Values estimated by a neural network for real and hypothetical materials (not first-principles results).

- Nb2O5 (Pmmn), neutral Nb vacancy, Nb-rich: ML-r2SCAN+U E_form 13.08 eV